These calculated values have been blurred a little, so none is exact

According to approximate HSE06, B on Ga's site next to interstitial H in wurtzite GaN [P63mc] has an association energy for EF at the CBM (isolated defects minus complex) of 0.71 eV.
At the approximate HSE06 level, a N vacancy adjacent to Ti substituting for Si (V_N–Ti_Si) in beta-Si3N4 [P63/m] shows an association energy for Ti_Si⁻ + V_N²⁻ -> (Ti_Si-V_N)³⁻ (isolated defects minus complex) of 1.28 eV.
According to approximate HSE06, an O vacancy adjacent to Si substituting for Ga (V_O–Si_Ga) in monoclinic Ga2O3 (remark: Si_Ga–v_O(+3) has rearranged away from the named sites) has an association energy for Fermi level at the host's own trapped hole's level (isolated defects minus complex) of -0.28 eV.
At the approximate r²SCAN level, Ni_i migration in ZrSiO4 [I41/amd] (zircon-type, charge state 0) shows a [0 0 1] migration barrier of 0.03 eV.